formula; method; remark; result
amorphous B0.8Dy0.2O1.5 on Si; ML-r2SCAN with hybrid band edges; "a learned potential made the glass; this method failed a lab check; 4f levels left out"; CBO (B0.8Dy0.2O1.5 − Si) 2.81 eV
amorphous Sn0.7Ta0.3O2.15 on InP; ML-r2SCAN with hybrid band edges; "a learned potential made the glass; this method failed a lab check"; CBO (Sn0.7Ta0.3O2.15 − InP) 0.37 eV
film of Nd0.7Ti0.3Se1.65 on gallium nitride; ML-r2SCAN with hybrid band edges; "a learned potential made the glass; this method failed a lab check; 4f levels left out"; CBO (Nd0.7Ti0.3Se1.65 − GaN) 0.83 eV
film of Ge0.9Ga0.1O1.95 on germanium; ML-r2SCAN with hybrid band edges; "a learned potential made the glass; this method failed a lab check"; CBO (Ge0.9Ga0.1O1.95 − Ge) 1.30 eV
amorphous Dy0.7Nb0.3O1.8 on GaN; ML-r2SCAN with hybrid band edges; "a learned potential made the glass; this method failed a lab check; 4f levels left out"; CBO (Dy0.7Nb0.3O1.8 − GaN) 1.23 eV
amorphous Sr0.8Tm0.2O1.1 on Si3Ge; ML-r2SCAN with hybrid band edges; "a learned potential made the glass; this method failed a lab check; 4f levels left out"; CBO (Sr0.8Tm0.2O1.1 − Si3Ge) 1.23 eV
film of Tm0.8Sc0.2O1.5 on 4H-SiC; ML-r2SCAN with hybrid band edges; "a learned potential made the glass; this method failed a lab check; 4f levels left out"; CBO (Tm0.8Sc0.2O1.5 − 4H-SiC) 0.13 eV
film of Ti0.7Al0.3O1.85 on gallium nitride; ML-r2SCAN with hybrid band edges; "a learned potential made the glass; this method failed a lab check"; CBO (Ti0.7Al0.3O1.85 − GaN) 0.94 eV
film of Zr0.7Ga0.3O1.85 on gallium nitride; ML-r2SCAN with hybrid band edges; "a learned potential made the glass; this method failed a lab check"; CBO (Zr0.7Ga0.3O1.85 − GaN) 1.43 eV
film of Ti0.9Ta0.1O1.76N0.2 on gallium nitride; ML-r2SCAN with hybrid band edges; "a learned potential made the glass; this method failed a lab check"; CBO (Ti0.9Ta0.1O1.76N0.2 − GaN) 0.45 eV
film of Nb0.8Ti0.2O2.4 on germanium; ML-r2SCAN with hybrid band edges; "a learned potential made the glass; this method failed a lab check"; CBO (Nb0.8Ti0.2O2.4 − Ge) 1.04 eV
film of Ta0.8Sn0.2O2.4 on gallium nitride; ML-r2SCAN with hybrid band edges; "a learned potential made the glass; this method failed a lab check"; CBO (Ta0.8Sn0.2O2.4 − GaN) 0.99 eV
film of Pa0.7In0.3O2.2 on gallium nitride; ML-r2SCAN with hybrid band edges; "a learned potential made the glass; this method failed a lab check"; CBO (Pa0.7In0.3O2.2 − GaN) 0.82 eV
amorphous GaTaO4 on 4H-SiC; ML-r2SCAN with hybrid band edges; "a learned potential made the glass; this method failed a lab check"; CBO (GaTaO4 − 4H-SiC) 0.43 eV
film of Ga0.6Zr0.4O1.7 on indium phosphide; ML-r2SCAN with hybrid band edges; "a learned potential made the glass; this method failed a lab check"; CBO (Ga0.6Zr0.4O1.7 − InP) 1.54 eV
film of Ta0.6Si0.4O2.3 on indium antimonide; ML-r2SCAN with hybrid band edges; "a learned potential made the glass; this method failed a lab check"; CBO (Ta0.6Si0.4O2.3 − InSb) 2.72 eV
film of Dy0.9Ga0.1O1.5 on SiGe; ML-r2SCAN with hybrid band edges; "a learned potential made the glass; this method failed a lab check; 4f levels left out"; CBO (Dy0.9Ga0.1O1.5 − SiGe) 1.82 eV
film of Al0.5P0.5O1.45N0.36 on In2AsP; ML-r2SCAN with hybrid band edges; "a learned potential made the glass; this method failed a lab check"; CBO (Al0.5P0.5O1.45N0.36 − In2AsP) 4.37 eV
film of TaN0.65O1.52 on gallium nitride; ML-r2SCAN with hybrid band edges; "a learned potential made the glass; this method failed a lab check"; CBO (Ta1O1.52N0.65 − GaN) 0.60 eV
amorphous Zr0.7Zn0.3O1.24N0.31 on InGaAs2; ML-r2SCAN with hybrid band edges; "a learned potential made the glass; this method failed a lab check"; CBO (Zr0.7Zn0.3O1.24N0.31 − InGaAs2) 1.99 eV
film of B0.8N0.2O1.7 on gallium nitride; ML-r2SCAN with hybrid band edges; "a learned potential made the glass; this method failed a lab check"; CBO (B0.8N0.2O1.7 − GaN) 3.48 eV
film of Ti0.9Be0.1O1.9 on gallium nitride; ML-r2SCAN with hybrid band edges; "a learned potential made the glass; this method failed a lab check"; CBO (Ti0.9Be0.1O1.9 − GaN) 0.61 eV
amorphous Sc0.8Al0.2O1.5 on SiGe; ML-r2SCAN with hybrid band edges; "a learned potential made the glass; this method failed a lab check"; CBO (Sc0.8Al0.2O1.5 − SiGe) 2.16 eV
film of Ta0.7Ti0.3O2.35 on germanium; ML-r2SCAN with hybrid band edges; "a learned potential made the glass; this method failed a lab check"; CBO (Ta0.7Ti0.3O2.35 − Ge) 1.43 eV
film of Ta0.8Hf0.2O2.06N0.23 on 4H-SiC; ML-r2SCAN with hybrid band edges; "a learned potential made the glass; this method failed a lab check"; CBO (Ta0.8Hf0.2O2.06N0.23 − 4H-SiC) 0.17 eV
amorphous Zr0.9Si0.1O1.45N0.36 on SiGe; ML-r2SCAN with hybrid band edges; "a learned potential made the glass; this method failed a lab check"; CBO (Zr0.9Si0.1O1.45N0.36 − SiGe) 1.21 eV
film of Nb0.9Hf0.1O2.45 on germanium; ML-r2SCAN with hybrid band edges; "a learned potential made the glass; this method failed a lab check"; CBO (Nb0.9Hf0.1O2.45 − Ge) 1.10 eV
amorphous Ti0.6Hf0.4O2 on In2AsP; ML-r2SCAN with hybrid band edges; "a learned potential made the glass; this method failed a lab check"; CBO (Ti0.6Hf0.4O2 − In2AsP) 1.91 eV
film of Ta0.9Hf0.1O2.45 on 4H-SiC; ML-r2SCAN with hybrid band edges; "a learned potential made the glass; this method failed a lab check"; CBO (Ta0.9Hf0.1O2.45 − 4H-SiC) 0.37 eV
amorphous Si0.5Sn0.5O1.71N0.19 on Si; ML-r2SCAN with hybrid band edges; "a learned potential made the glass; this method failed a lab check"; CBO (Si0.5Sn0.5O1.71N0.19 − Si) 0.22 eV
amorphous Al0.5Ga0.5O0.91N0.39 on Si; ML-r2SCAN with hybrid band edges; "a learned potential made the glass; this method failed a lab check"; CBO (Al0.5Ga0.5O0.91N0.39 − Si) 0.18 eV
film of Zr0.6Al0.4O1.8 on monolayer molybdenum diselenide; ML-r2SCAN with hybrid band edges; "a learned potential made the glass; this method failed a lab check"; CBO (Zr0.6Al0.4O1.8 − MoSe2) 1.63 eV